Machine-learning estimates, not calculations

low quartz (SiO2), Na_Si substitution paired with interstitial Na; ML-HSE06 (remark: shallow levels aren't counted); +2/+1 ionization level above the VBM: 0.43 eV
wurtzite GaN [P63mc], O atom at an interstitial site beside C on the N site; ML-HSE06 (remark: shallow levels aren't counted); transition level above valence band (+3/+1): 0.46 eV
monoclinic HfO2, La atom occupying a Hf site paired with an O atom at an interstitial site; surrogate HSE06; pair binding energy at total charge -3: 0.17 eV
alpha-Al2O3, substitutional germanium on the aluminum sublattice next to a C_i interstitial; ML-estimated HSE06 (remark: shallow levels aren't counted); ε(-2/-3) referenced to the valence band edge: 6.37 eV
Si2N2O [Cmc21], single Y atom replacing Si and an extra Cu atom between lattice sites side by side; estimated HSE06; binding energy (positive if they attract) (between neutral defects): 5.08 eV
wurtzite AlN, 1NN complex of N at an interstitial site with the Ca-on-Al substitution; ML-predicted HSE06; binding energy, neutral complex from neutral partners: 2.25 eV
bulk hexagonal BN, complex of a Sr atom occupying a B site and a Sr atom occupying a B site; ML-estimated HSE06; binding energy at E_F = the conduction band's bottom: 0.15 eV
rhombohedral LaAlO3 [R-3c], Ca_Al substitutional defect as a nearest neighbour of Si on the O sublattice; estimated HSE06; defect-pair binding energy for Ca_Al(-1) + Si_O(0) → Ca_Al–Si_O(-1): 0.37 eV